Estimates, from a fitted model

Columns: ML-estimated atomic volume [Å³]; ML-estimated rigidity modulus [gigapascals]; ML-estimated heat of formation [eV/at.]; ML-estimated thermal conductivity [W m⁻¹ K⁻¹]; ML-estimated melting point [K]
Sr$_2$Bi$_3$Se$_6$O$_{18}$ (P2$_1$/c): 15.71 21 -1.42 0.94 988
FeMoBrO$_4$: 17.14 20 -1.66 2.78 1080
BaCa3Lu2Sb2O12: 13.37 80 -3.04 2.41 2374
B$_3$Sb$_3$F$_{22}$ (Pc): 14.11 10 -2.56 2.04 415
Li$_9$Ga$_3$As$_8$O$_{29}$: 11.89 32 -1.94 2.98 1112
BH: 10.14 7.7 -0.08 10.1 312
Co3Pd4 (C2/m): 13.36 68 -0.03 63 1496
MnP$_4$H$_{16}$N$_2$S$_{16}$: 16.13 8.0 -0.39 1.50 567